## IrPO (#61)
ML-r2SCAN shifted to the HSE06 gap results
birefringence at 589 nm: 0.13